A fitted model's guesses for materials that may not exist (not calculations).

C₁₄H₁₁N₂NdO₁₁ [P1̄] / ML-r2SCAN+rVV10 shifted to the HSE06 gap / direct absorption at 589 nm 0.0 per μm
InAsP (P content 81.25%)/In₀.₂₅Al₀.₃₇₅Ga₀.₃₇₅Sb, pseudomorphic on GaSb(001) / ML-HSE06 with spin–orbit coupling / predicted first layer's gap 0.77 eV